None of the values below was calculated or measured; each is a machine-learned estimate of what the named method would yield. Some random noise has been added.

In this work, the segregation energy (best interface site versus semiconductor bulk, negative values favour pile-up) for an interface between HfSn (relaxed from COD 2310242) and Si(001) containing Hf at an interstitial site (remark: an idealized interface) at the surrogate r2SCAN level is about -3.4 eV.
[surrogate r2SCAN] The interface segregation energy for O at an interstitial site at the junction of In and SiGe(001) (remark: an idealized interface) is -0.8 eV.
Method: surrogate r2SCAN; property: dopant segregation energy; structure: a single Ge atom replacing Si at an interface site in the amorphous Al2O3/Si(001) stack (remark: an idealized interface; a learned potential made the glass); value: 0.05 eV.
The interface segregation energy for a single Bi atom replacing Si placed at the VRh3-on-SiGe(001) interface (remark: an idealized interface), according to surrogate r2SCAN, is -1.4 eV.
Surrogate r2SCAN | the Mg-on-Si substitution in the interfacial region of amorphous Al2Ti2O7/Si(001) (remark: an idealized interface; a learned potential made the glass) | segregation energy per atom (most stable interface position minus a position inside the semiconductor) | about -2.9 eV
Next is substitutional Mg on the Si site at the SiGe(001) face beneath a layer of ReSi (remark: an idealized interface), where surrogate r2SCAN puts the dopant segregation energy at -2.4 eV.
For a substitutional Se atom at the plane of contact between YB2 (relaxed from COD 1510853) and Si(001) (remark: an idealized interface), the segregation energy expected from surrogate r2SCAN is -2.8 eV.
The surrogate r2SCAN best-site segregation energy for substitutional As on the Si site where Sc3Si5 meets SiGe(001) (remark: an idealized interface) is -1.15 eV.
Surrogate r2SCAN predicts the best-site segregation energy (interface minus semiconductor interior) for Ga on the Si sublattice sitting between the amorphous Ta0.7La0.3O2.2 film and the Si(001) surface (remark: an idealized interface; a learned potential made the glass) to be 0.2 eV.
Evaluating the dopant segregation energy (best interface site relative to the semiconductor interior, negative if the interface is preferred) for an extra C atom between lattice sites located at the Si3Ge(001)/amorphous Al2O3 boundary (remark: an idealized interface; a learned potential made the glass) with surrogate r2SCAN gives about -4.2 eV.
Checked the surrogate r2SCAN segregation energy (final minus initial energy as the dopant leaves the semiconductor interior for the best interface site) for substitutional Ga on the Ge site at the interface between Ga and Ge(001) (remark: an idealized interface) and got 0.1 eV.
Using surrogate r2SCAN, we find that the interfacial segregation energy (energy at the preferred interface site, taking the semiconductor interior as zero) for interstitial Al sitting between the ScNi2Ga film and the Si(111) surface (remark: an idealized interface) is -2.2 eV.
For Na (bcc) on Ge(110) with the Bi_Ge substitutional defect at the interface (remark: an idealized interface), the segregation energy (dopant energy at the best interface site minus that inside the semiconductor) expected from surrogate r2SCAN is about -1.4 eV.
Within the surrogate r2SCAN approximation, the interface segregation energy for a single Nb interstitial placed at the Mo3Si (A15)-on-Ge(110) interface (remark: an idealized interface) takes the value -3.2 eV.
At the surrogate r2SCAN level, the dopant segregation energy for an interstitial Hf atom sitting between the Pt film and the Ge(001) surface (remark: an idealized interface) is -3.4 eV.
The surrogate r2SCAN functional places the interface segregation energy (referenced to the dopant inside the semiconductor, negative if the best interface site attracts it) for an interface between Cr (bcc) and SiGe(110) containing an interstitial F atom (remark: an idealized interface) at -1.4 eV.
